Machine-learning estimates, not calculations

Compound; Symmetry; Case; Functional; Migration barrier [eV]
GaP; -; Hf diffusing interstitially, 4+ charge state; estimated r²SCAN; 2.37
GaN; P63mc; I migration by the interstitial mechanism, wurtzite, charge +1; surrogate HSE; 1.28
CdTe; -; V_Cd-mediated Y_Cd diffusion, 1- charge state; estimated r²SCAN; 1.25
tetragonal OSn; -; Fe diffusing interstitially, 2+ charge state; estimated HSE; 0.68
4H-CSi; -; V_C-mediated Y_C diffusion, 1+ charge state; surrogate HSE; 4.83
θ-Al2O3; -; Ru diffusing interstitially, 3+ charge state; estimated r²SCAN; 1.19
SeZn; -; V_Se-mediated C_Se diffusion, neutral charge state; ML-r²SCAN; 2
orthorhombic N2OSi2; -; Hf diffusing interstitially, 1+ charge state; ML-r²SCAN; 1.07
rutile O2Ti; -; Sb diffusing interstitially, 1- charge state; ML-predicted HSE; 1.17
bixbyite In2O3; -; V_In-mediated Mn_In diffusion, 1- charge state; ML-predicted r²SCAN; 2.57
fluorite-type CaF2; -; Cr diffusing interstitially, 3+ charge state; ML-r²SCAN; 2.39
garnet Al5O12Y3; -; vanadium diffusing interstitially, 3+ charge state; ML-estimated HSE; 1.16
MgO; -; Pt diffusing interstitially, neutral charge state; ML-r²SCAN; 0.69
tetragonal O3SrTi; -; P diffusing interstitially, 3+ charge state; surrogate r²SCAN; 1.16
α-quartz GeO2; -; Sb diffusing interstitially, 5+ charge state; ML-HSE; 1.75
ordered ferroelectric HfO4Zr; -; As diffusing interstitially, 1+ charge state; ML-predicted HSE; 1.31
rhombohedral AlLaO3; -; As diffusing interstitially, 1- charge state; ML-predicted r²SCAN; 0.99
ZnTe; F-43m; C migration by the vacancy mechanism, zinc-blende, on Te's site, paired with a vacancy of Te, charge +2; ML-r²SCAN; 1.58
InP; -; Ru diffusing interstitially, 2+ charge state; ML-estimated HSE; 1.39
AlAs; -; S diffusing interstitially, neutral charge state; surrogate HSE; 1.18
rhombohedral FOY; -; Si diffusing interstitially, 2- charge state; ML-estimated r²SCAN; 1.72
ZnS; F-43m; La migration by the vacancy mechanism, zinc-blende, on Zn's site, paired with a vacancy of Zn, charge -1; ML-estimated r²SCAN; 1.82
ordered crystalline GaInO4Zn; -; P diffusing interstitially, 3+ charge state; surrogate r²SCAN; 1.75
cuprite Cu2O; -; In diffusing interstitially, 1+ charge state; ML-predicted r²SCAN; 0.6